Surrogate-model predictions:

ML-DFT (r2SCAN) run on Y2CoGe3 (Pmm2) finished: E_form = -0.66 eV per atom
ML-r2SCAN+rVV10 with HSE06 band edges run on I-42d CuGaS2(110) with a P4/nmm Ba2OTe(001) overlayer finished: valence band offset E_v(film) − E_v(substrate) = 0.16 eV